Machine-learning estimates, not calculations

When YSi₂(10-10) (P6/mmm) with a HoMg(110) (Pm-3m) overlayer is calculated with surrogate r2SCAN+rVV10, the interface separation energy is 2.29 J/m2. We ran surrogate r2SCAN+rVV10 on NaHoS₂(10-11) (R-3m) with an AgScO₂(01-12) (R-3m) overlayer and found that its interface separation energy is 0.98 J/m2. We ran surrogate r2SCAN+rVV10 on R-3c LaCuO3(11-20) on R-3m TlBiTe2(10-14) (remark: this method failed a lab check: work of separation) and found that its interface separation energy is 1.02 J/m2. We ran surrogate r2SCAN+rVV10 on MgIn₂S₄(100) (Fd-3m) with a RuAl(100) (Pm-3m) overlayer (remark: this method failed a lab check: work of separation) and found that its interface separation energy is 2.93 J/m2.